Machine-learning estimates, not calculations

## CdSb-type ZnAs(001)/monoclinic SrGeO3(11-1) stack
ML-predicted r²SCAN+rVV10 results
work of separation: 0.61 J/m²

## orthorhombic BiInO3(010)/tetragonal InGaAs2(112) [zincblende (110)] stack
ML-predicted r²SCAN+rVV10 results
work of separation: 1.34 J/m²

## tetragonal V5Si3(100)/cubic CdTe(100) stack
ML-predicted r²SCAN+rVV10 results
remark: this method failed a lab check: work of separation
work of separation: 2.17 J/m²

## I-42d CuInTe2(001) on Fm-3m NaI(100)
ML-predicted r²SCAN+rVV10 results
work of separation: 0.16 J/m²

## Mg(0001) on a TaN-terminated Ta2N(11−21) (ε-Fe2N structure) substrate
ML-predicted r²SCAN+rVV10 results
remark: this method has passed no lab check, and failed one on pairs that react
work of separation: 2.54 J/m²

## cubic TiW(111) [bcc (111)]/trigonal NiTe2(0001) stack
ML-predicted r²SCAN+rVV10 results
work of separation: 3.19 J/m²

## tetragonal Nb21S8(110)/monoclinic Zn2V2O7(110) stack
ML-predicted r²SCAN+rVV10 results
remark: this method failed a lab check: work of separation
work of separation: 2.99 J/m²

## tetragonal Pt3Ge(101)/orthorhombic Co2Si(001) stack
ML-predicted r²SCAN+rVV10 results
work of separation: 3.64 J/m²

## Pnma SrRuO3(010) on Pm-3m BaSnO3(110)
ML-predicted r²SCAN+rVV10 results
remark: this method failed a lab check: work of separation
work of separation: 1.62 J/m²

## bcc Ta(110)/monoclinic ZnWO4(010) stack
ML-predicted r²SCAN+rVV10 results
remark: this method failed a lab check: work of separation
work of separation: 2.18 J/m²

## rhombohedral NiTiO3(0001)/trigonal HfSe2(0001) stack
ML-predicted r²SCAN+rVV10 results
work of separation: 0.67 J/m²

## α-V3S(110)/cubic ScF3(110) stack
ML-predicted r²SCAN+rVV10 results
remark: this method failed a lab check: work of separation
work of separation: 0.82 J/m²

## tetragonal V8N(100)/cubic InP(100) stack
ML-predicted r²SCAN+rVV10 results
remark: this method failed a lab check: work of separation
work of separation: 3.49 J/m²

## Ni(111) on an YSi(010) (CrB structure) substrate
ML-predicted r²SCAN+rVV10 results
remark: this method has passed no lab check, and failed one on pairs that react
work of separation: 3.06 J/m²

## hexagonal NbB2(10-11)/orthorhombic GeF2(011) stack
ML-predicted r²SCAN+rVV10 results
remark: this method failed a lab check: work of separation
work of separation: 0.8 J/m²

## cubic TaC(100)/monoclinic NbAs2(20-1) stack
ML-predicted r²SCAN+rVV10 results
work of separation: 1.44 J/m²

## hexagonal AuSn(10-11)/MoSi2-type TaNi2(001) stack
ML-predicted r²SCAN+rVV10 results
work of separation: 3.38 J/m²

## cubic YB6(111)/cubic InP(110) stack
ML-predicted r²SCAN+rVV10 results
remark: this method failed a lab check: work of separation
work of separation: 0.94 J/m²

## orthorhombic ScGe2(010)/cubic Si(100) stack
ML-predicted r²SCAN+rVV10 results
remark: this method failed a lab check: work of separation
work of separation: 2.91 J/m²

## hexagonal LaZn5(0001)/orthorhombic Ti6Ge5(110) stack
ML-predicted r²SCAN+rVV10 results
work of separation: 2.77 J/m²

## rhombohedral RbErS2(0001)/trigonal MgBe2N2(0001) stack
ML-predicted r²SCAN+rVV10 results
work of separation: 0.19 J/m²

## cubic Cu3Au(110)/tetragonal Sn(110) stack
ML-predicted r²SCAN+rVV10 results
work of separation: 2.12 J/m²

## cubic CoAl(110)/hexagonal PtSb(10-10) stack
ML-predicted r²SCAN+rVV10 results
work of separation: 2.52 J/m²

## P6/mmm HfB2(0001) on C2/m Nb6C5(110)
ML-predicted r²SCAN+rVV10 results
work of separation: 4.58 J/m²